Neither calculated nor measured, every value below is a machine-learned model's estimate of what the named method would find. Some random noise has been added.

What does ML-estimated r2SCAN give for the interfacial segregation energy of one S atom in an interstitial position at the buried interface of ZrOs (relaxed from COD 1523503)-covered Si(001) (remark: an idealized interface)? -2.3 eV.
With exchange and correlation described by ML-estimated r2SCAN+rVV10, the relaxed adhesion energy (work per area to split the interface, minimized over which surface keeps the impurity) for Ag(111) in contact with VN(001) (rock salt structure) across an interface containing 6.0e14 H atoms per square centimetre (remark: this method has passed no lab check, and failed one on pairs that react) is about 1.3 J/m2.
Based on ML-estimated HSE06, the neutral complex binding energy for the nearest-neighbour configuration of O at an interstitial site and the Bi-on-As substitution in GaAs (F-43m) is estimated at about 0.34 eV.
Checked the ML-estimated r2SCAN best-site segregation energy (interface minus semiconductor interior) for interstitial Pt at the Cr3Ga/Si(001) interface (remark: an idealized interface) and got -2.9 eV.
For the segregation energy (best interface site versus semiconductor bulk, negative values favour pile-up) for the Sc interstitial at the junction of Sb and Ge(001) (remark: an idealized interface), the ML-estimated r2SCAN value is -2.16 eV.
For an interstitial Cr atom attached to the dopant-decorated vacancy Te2V in silicon, the ML-estimated HSE06 sequential binding energy (energy with which the preformed neutral cluster holds one further neutral interstitial) is about 1.7 eV.
ML-estimated r2SCAN | substitutional Mg on the Si site at the RuO2/Si(110) interface (remark: an idealized interface) | dopant segregation energy (positive if the dopant prefers the semiconductor interior to every interface site) | -2.72 eV
In the case of anti-anatase-type Mo2N(001) covered first with B at 0.62 monolayer coverage and then with Mo(110) (remark: not checked against measurements), the work of separation after relaxation from ML-estimated r2SCAN is 4.11 J/m².
For the relaxed separation work (lower of the values for leaving the impurity on the film or on the substrate) for Rh(111) bonded to TiSi(110) (FeB structure) with B at 0.88 monolayer coverage in between (remark: not checked against measurements), the ML-estimated r2SCAN value is 3.6 J/m².
For the N_i defect located at the Ge(110)/Rh boundary (remark: an idealized interface), ML-estimated r2SCAN gives the bulk-to-interface segregation energy as -1.67 eV.
For TaB(111) (CrB structure) coated with La(111), with O at 2.00 monolayer coverage at the boundary (remark: this method has passed no lab check, and failed one on pairs that react), the ML-estimated r2SCAN+rVV10 work of separation after relaxation is 1.3 J/m².
At the ML-estimated r2SCAN level, the energy of segregation (dopant at the optimal interface site minus dopant in the semiconductor) for one Co atom in an interstitial position at the interface of Si(111) with an overlayer of Mo3P (remark: an idealized interface) is -1.8 eV.
As for MnP-type NiGe(011) coated with RuAl(110), with N at a coverage of 2/3 ML at the boundary (remark: not checked against measurements), the work of separation (relaxed, with the impurity staying on whichever surface gives the lower energy) with ML-estimated r2SCAN comes out at 1.2 J/m2.
The short answer is that the ML-estimated r2SCAN segregation energy per atom (most stable interface position minus a position inside the semiconductor) for the B interstitial in the interfacial region of Y5Ge3/Si(111) (remark: an idealized interface) is -3.5 eV.
The table lists the ML-estimated r2SCAN+rVV10 film-substrate work of separation (including relaxation, with the impurity remaining on the surface where it is more stable) for the Al(111)/B-ended aluminium diboride-type HfB2(0001) interface after the addition of Al at 0.89 monolayer coverage (remark: this method has passed no lab check, and failed one on pairs that react) as 2.6 J/m².
The short answer is that the ML-estimated r2SCAN best-site segregation energy (interface minus semiconductor interior) for an extra Ni atom between lattice sites at the interface of SiGe(001) with an overlayer of WSi2 (remark: an idealized interface) is about -1.9 eV.
